YSiSnAs (Cmcm) | ML-r2SCAN+rVV10 | Young modulus 99 GPa
Ag$_{2}$CeSr$_{5}$ (I4/mcm, #140) | ML-DFT-r2SCAN | interband part of Im ε(ω) at a photon energy of 2 eV 8.9